{"formula": "orthorhombic Sc3GeSe2", "sg": "Fddd", "xc": "ML-r2SCAN+rVV10", "predicted E_gap [eV]": 0.00}
{"formula": "triclinic Li2BaSiSe4", "sg": "P-1", "xc": "ML-r2SCAN+rVV10", "predicted E_gap [eV]": 2.64}
{"formula": "amorphous 47.1Bi2O3–26.5HfO2–26.5TiO2 (mol%)", "xc": "ML-r2SCAN+rVV10", "remark": "a learned potential made the glass", "material density [g/cc]": 8.12}
{"formula": "Zn4Fe9Si9As2N24", "sg": "C2/m", "xc": "ML-r2SCAN", "bulk modulus [GPa]": 185}
{"formula": "N20H13I", "sg": "R-3", "xc": "ML-r2SCAN+rVV10", "mh* [m0]": 14.7}
{"formula": "orthorhombic HoScNi", "sg": "Pnma", "xc": "ML-r2SCAN", "average linear thermal expansion coefficient at 300 K [×10⁻⁶ K⁻¹]": 11.1}
{"formula": "monoclinic C5H9ClN6O2", "sg": "P21", "xc": "ML-r2SCAN", "Tr(κL)/3 of the isotopically pure material at 300 K (BTE, r2SCAN functional) [W/m-K]": 1.37}
{"formula": "face-centered cubic nickel", "case": "dilute Cr impurity", "xc": "ML-r2SCAN", "ΔH_sol (elemental solute reference) [eV]": 0.06}
{"formula": "orthorhombic K2PdBrF3", "sg": "Amm2", "xc": "ML-r2SCAN+rVV10", "remark": "without LO-TO splitting", "ω_max(Γ) [cm^-1]": 488}
{"formula": "F-43m CdS(110) grown on Fm-3m Li2Se(111)", "xc": "ML-r2SCAN+rVV10 with HSE06 band edges", "valence band lineup (CdS measured from Li2Se) [eV]": -0.24}
{"formula": "monoclinic Ca3ZnGa2P(12-1)", "sg": "P2/m", "xc": "ML-RPBE", "vacuum work function [eV]": 3.22}
{"formula": "monoclinic Na2SbSe3", "sg": "C2/m", "xc": "ML-r2SCAN", "r2SCAN-calculated ε_inf": 8.0}
{"formula": "cubic Zr16Be30Fe16Pd5Pt", "sg": "Fm-3m", "xc": "ML-r2SCAN", "modulus of rigidity (G) [GPa]": 81}
{"formula": "amorphous Ge58S24Se18", "xc": "ML-r2SCAN with HSE06's shift", "remark": "a learned potential made the glass; this method failed a lab check", "predicted Tauc bandgap Eg [eV]": 0.65}
{"formula": "orthorhombic Sc6Cu2Ag", "sg": "Immm", "xc": "ML-r2SCAN", "predicted E_gap [eV]": 0.00}
{"formula": "Fm-3m KF(100) on Fd-3m C(110)", "xc": "ML-r2SCAN+rVV10", "remark": "this method failed a lab check", "ideal work of separation [J m-2]": 0.24}
{"formula": "monoclinic Ba3In2Te6", "sg": "C2/c", "xc": "ML-r2SCAN+rVV10", "CBM effective mass [m0]": 0.73}
{"formula": "trigonal GeTaO2N", "sg": "P31", "xc": "ML-r2SCAN", "r2SCAN-calculated ε_inf": 6.47}
{"formula": "Sr8AgBi5", "sg": "I-4", "case": "(110) surface, from the bulk band edges", "xc": "ML-HSE06", "valence band maximum below the vacuum level [eV]": 3.42}
{"formula": "monoclinic Li4HgP2", "sg": "Cc", "case": "mercury self-interstitial", "xc": "ML-r2SCAN+rVV10 with HSE06 band edges", "remark": "further charges may be stable", "donor level (+/0) above Ev [eV]": 1.08}
{"formula": "trigonal Sn2In(11-20)", "sg": "P-3m1", "xc": "ML-r2SCAN", "vacuum work function [eV]": 4.07}
{"formula": "monoclinic Ni8GaB2", "sg": "C2/m", "case": "neutral vacant nickel site, Ni-rich", "xc": "ML-r2SCAN", "E_form [eV]": 1.05}
{"formula": "Pa2AlZn2Ge9Au4", "sg": "P3", "xc": "ML-r2SCAN", "bulk modulus [GPa]": 93}
{"formula": "orthorhombic Ba7As4Au6O26", "sg": "Cmmm", "xc": "ML-r2SCAN+U", "bulk modulus [GPa]": 86}
{"formula": "monoclinic Li4LaGe4Bi3S16", "sg": "Pm", "xc": "ML-r2SCAN", "mh* [m0]": 1.73}
{"formula": "orthorhombic Sn3Te2Se", "sg": "Pnma", "case": "neutral vacant tin site, Sn-rich", "xc": "ML-r2SCAN+rVV10", "E_form [eV]": 0.91}
{"formula": "Ca3Al2N4", "sg": "C2/c", "case": "La on Ca's site", "xc": "ML-HSE06", "remark": "further charges may be stable", "donor level (+/0) above Ev [eV]": 3.43}
{"formula": "Al2O(SeO3)", "sg": "Cc", "xc": "ML-r2SCAN+U", "bulk modulus [GPa]": 98}
{"formula": "a-SiO2/(Ge,Pr)Ox/a-HfO2 (Ge:Pr = 75:25 in the interlayer)", "xc": "ML-r2SCAN", "remark": "a learned potential made the glass; this method failed a lab check; the HfO2 is largely crystalline", "Vth change [V]": -0.215}
{"formula": "TaIn deposited on a-Al2O3, interfacial oxygen 7 nm⁻²", "xc": "ML-r2SCAN", "remark": "a learned potential made the glass", "unrelaxed Wad [J m-2]": 2.02}
{"formula": "tetragonal BeCdGe2P4", "sg": "I-4", "xc": "ML-r2SCAN+rVV10", "Tr(κL)/3 of the isotopically pure material at 300 K (BTE, r2SCAN functional) [W/m-K]": 22.2}
{"formula": "amorphous Si74Ta18Ti8 oxide", "xc": "ML-r2SCAN", "remark": "a learned potential made the glass", "predicted band gap (tail states included) [eV]": 3.89}